ML-r²SCAN predicts that TiZn₃Si₂ [P4/mbm] has a predicted band gap E_g of 0.0 eV.
ML-r²SCAN predicts that Ga2Cu3Ni9Ge6Rh4 [Ibam] has a predicted band gap E_g of 0.0 eV.
ML-r²SCAN gives Mg5Ag5Ti2 [Pm] a predicted band gap E_g of 0.0 eV.
ML-r²SCAN+rVV10 predicts that Li10Ag5AsP2O3 [Pmn21] has a predicted band gap E_g of 0.4 eV.